1. Mn₁₁Pd₂₁ (P4/mmm): ML-DFT-r2SCAN bulk modulus B 154 GPa
2. Co2MnZnP (Amm2): ML-DFT-r2SCAN bulk modulus B 149 GPa
3. ReP₂O₇ (P1̄): ML-DFT-r2SCAN bulk modulus B 56 GPa
4. AgLiAc₂O₂Te₂ (P4/nmm): ML-r²SCAN+rVV10 bulk modulus B 61 GPa